Surrogate-model predictions

When Pm3̄m PrHg (110) on a P6₃/mmc La (0001) substrate is calculated with ML-estimated r²SCAN+rVV10, the work of interfacial separation is 1.8 J m⁻².

We ran ML-estimated r²SCAN+rVV10 on R3̄m NaInS₂ (101̄4) on an I4/mmm K₂MgH₄ (001) substrate and found that its work of interfacial separation is 0.5 J m⁻².

We ran ML-estimated r²SCAN+rVV10 on I4̄ ZnGa₂S₄ (100) on an I4/mmm Ca₄As₂O (001) substrate and found that its work of interfacial separation is 0.4 J m⁻².

We ran ML-estimated r²SCAN+rVV10 on Cmcm ScSi (111) on a Fm3̄m ZrC (100) substrate and found that its work of interfacial separation is 2.2 J m⁻².